Calculated results with some random noise added

zinc-blende InP, Zn at a site normally held by In and N at a site normally held by P side by side by approximate HSE06 → binding energy (Fermi level at mid-gap) 0.13 eV
β-Ga2O3, nearest-neighbor pair of sulfur substituting for oxygen and germanium on the gallium site by approximate HSE06 → binding energy (positive if they attract) (Fermi level at mid-gap) -0.23 eV
monoclinic HfO2, Ta on the Hf sublattice in the first coordination shell of the Zr-on-Hf substitution by approximate HSE06 → charge-conserving binding energy for Ta_Hf(0) + Zr_Hf(0) → Ta_Hf–Zr_Hf(0) 0.12 eV
ZnSe [F-43m], interstitial Zr diffusion, zinc-blende, charge +1, unpaired electrons: 3 by approximate HSE06 (remark: The search reached its limit of time before it had tried every likely hop, so a lower path is likelier than usual; If the spin changes on the way, to 1 unpaired electrons, the barrier in r2SCAN could be as low as 0.78 eV) → long-range migration barrier (in all three dimensions) 1.71 eV
tetragonal SrTiO3, complex of niobium on the titanium site and the strontium vacancy by approximate HSE06 (remark: sensitive to the host's soft mode; the perfect host can distort, which the reference lacks) → binding energy (positive if they attract) (Fermi level at the conduction band's bottom) -0.26 eV
GaAs [F-43m], N(i)(-1), zinc-blende by approximate r2SCAN → activation energy for migration (in all three dimensions) 1.65 eV
hexagonal GaN, Ca on Ga's site next to Mn on Ga's site by approximate HSE06 → ε(0/-1) − E_V 1.1 eV
4H-SiC [P63mc], B on Si's site next to vanadium (V, which isn't a vacancy) on Si's site by approximate HSE06 hybrid DFT → (0/1−) charge transition level above the VBM 1.58 eV
MgO [Fm-3m], complex of Al on the Mg site and Al at a Mg site by approximate HSE06 → binding energy with pair and constituents neutral -0.14 eV
2H-WSe2 [P63/mmc], Cl_Se-Cl_Se complex by approximate HSE06 → transition level above valence band (0/-1) 1.21 eV
silicon, Sb at a Si site paired with a Si interstitial by approximate HSE06 (remark: Sb_Si–Si_i(+1) is lower with its parts further apart) → complex binding energy for total charge +1 0.04 eV
α-Al2O3, Ca on Al's site next to Zn on Al's site by approximate HSE06 (remark: the host may rearrange around Ca_Al–Zn_Al(+2)) → binding energy (positive if they attract) (Ca_Al(+1) + Zn_Al(+1) → Ca_Al–Zn_Al(+2)) 0.88 eV